These calculated values have been blurred a little, so none is exact

With approximate HSE06, we obtain for a H atom at an interstitial site in cubic BN a ε(+1/0) above the valence band maximum of 4.11 eV. With approximate HSE06, we obtain for S occupying one O site and Si occupying one Hf site on neighbouring sites in monoclinic HfO2 (remark: some electrons of S_O–Si_Hf(-2) may be the host's own; a level of S_O–Si_Hf may be missing) a E(0/-2) − E_VBM of 5.07 eV.